Estimated by a model fitted to DFT

Calculations on the Ga_Al-Li_Al complex in θ-Al2O3 (C2/m) with surrogate HSE06 (remark: shallow levels aren't counted) yield a thermodynamic +1/0 level above the valence band of 0.48 eV.

With surrogate HSE06, we obtain for a nearest-neighbor pair of a missing Ga atom and Ta replacing a Ga atom in β-Ga2O3 (remark: shallow levels aren't counted) a CBM-referenced depth of ε(+1/0) of 2.84 eV.

Calculations on N_Si bound to a nearest-neighbour Si vacancy in the -1 charge state in SiC (4H) with surrogate HSE06 yield a migration enthalpy of 6.73 eV.

Calculations on Be on Hf's site next to interstitial Co in m-HfO2 with ML-estimated HSE06 yield a binding energy of the pair in charge state -2 of 1.2 eV.